Task: estimate the ML-r²SCAN with HSE06 band edges result for O substituting for P (O_P) in tetragonal ordered Cd₀.₅Zn₀.₅GeP₂ (space group I4̄) (in the growth that favours it most) (remark: further charges may be stable).
Answer: formation energy with Fermi level in mid gap 1.9 eV

Q: What does ML-r²SCAN+rVV10 with HSE06 band edges give for the cubic Y₂O₃ (110)/rock-salt KF (100) interface?
A: The valence offset (film less substrate) is 3.1 eV.

Task: estimate the ML-DFT-r2SCAN result for orthorhombic Mn₄Al₆Sn₂B (space group Pcca).
Answer: plasma frequency 2.5 eV

Task: estimate the ML-DFT-r2SCAN result for trigonal TiHf₂C₃ (space group P3̄m1).
Answer: bulk modulus 248 GPa